Estimates, from a fitted model

# ML-estimated Vickers hardness H_V [gigapascals]; ML-estimated highest zone-center phonon frequency [cm⁻¹]
O6 Re1 1.7, 1200
Pt0.45Rh0.55 1.0, 210
C6 Hf3 Ti1 W1 Zr1 26, 720
Eu2Mg0.07Mn0.93Te2O7 6.3, 690
C0.96N0.04 (R-3m, rhombohedral) 36, 1800
B1 Pd5 Rh1 Sc2 6.0, 470
Ba3MgNb2S9 3.2, 450
Co2 Ge2 Lu1 5.9, 320
Ta0.25V0.75C 32, 730
C5 Ta6 17, 720
Sn0.05In0.95 0.50, 120
Ti1.08Nb0.9Cr1.005Mg3.015 (Fd-3m, cubic) 3.1, 340